{"formula": "Ta", "sg": "Pm-3n", "case": "dilute Mo solute", "xc": "ML-r2SCAN", "impurity solution energy relative to its pure element [eV]": -0.24}
{"formula": "Lu4C3 (110) surface", "sg": "I-43d", "case": "from the bulk band edges", "xc": "ML-r2SCAN", "ionisation energy [eV]": 3.34}
{"formula": "amorphous aluminum silicon hafnium oxide (Si/(Al+Si+Hf) = 0.34, Hf/(Al+Si+Hf) = 0.23)", "xc": "ML-r²SCAN+rVV10", "remark": "a learned potential made the glass", "dens. [g/cc]": 4.40}
{"formula": "Co4IrNi3La2 (001) surface", "sg": "Pm", "xc": "ML-r2SCAN", "work function φ [eV]": 3.00}